Calculated results with some random noise added

{"formula": "garnet Y3Al5O12", "case": "mobile interstitial W, q = +2, unpaired electrons: 2", "xc": "approximate r2SCAN", "activation energy for migration (in all three dimensions) [eV]": 0.84}
{"formula": "InP", "sg": "F-43m", "case": "Ga interstitial, q = +1, zinc-blende", "xc": "approximate r2SCAN", "hopping barrier for long-range diffusion (in all three dimensions) [eV]": 1.12}
{"formula": "GaP", "sg": "F-43m", "case": "La migration by the interstitial mechanism, zinc-blende, charge +3", "xc": "approximate r2SCAN", "hopping barrier for long-range diffusion (in all three dimensions) [eV]": 1.16}
{"formula": "ZnTe", "sg": "F-43m", "case": "mobile interstitial Be with charge +2, zinc-blende", "xc": "approximate r2SCAN", "kinetic barrier to long-range diffusion (in all three dimensions) [eV]": 0.24}